Surrogate-model predictions for known or invented materials (not first-principles results)

formula, functional, density [g/cm³]
a-Ge0.53Si0.19Se0.19S0.09, an ML model of a learned potential, 4.18
a-Sc0.37Al0.35Si0.28O1.64, an ML model of a learned potential, 3.02
amorphous As oxynitride with 36% N, an ML model of a learned potential, 3.96
a-Ge0.38Ta0.34Y0.16Al0.12O2.03, an ML model of a learned potential, 5.12
a-Si0.36Se0.31Ga0.22Ge0.11, an ML model of a learned potential, 4.18
amorphous As24Ga11Se65, an ML model of a learned potential, 4.36
a-Al0.7Sr0.22Si0.08O1.43, an ML model of a learned potential, 3.21
amorphous Sb80Sr20 oxide, an ML model of a learned potential, 4.47
amorphous Si21Sb25S54, an ML model of a learned potential, 2.85
amorphous Sr52S48 oxynitride with 8% N, an ML model of a learned potential, 3.91
amorphous Sb39As36La25 oxide, an ML model of a learned potential, 4.71
a-Si0.63Mg0.37O1.63, an ML model of a learned potential, 2.46
amorphous Si91Sc9 oxynitride with 22% N, an ML model of a learned potential, 2.53
a-S0.64Sb0.26Ga0.1, an ML model of a learned potential, 3.78
a-Si0.54Sc0.23Ta0.23O2, an ML model of a learned potential, 3.75
a-Si0.35Mg0.32Al0.27Ta0.06O1.57, an ML model of a learned potential, 3.06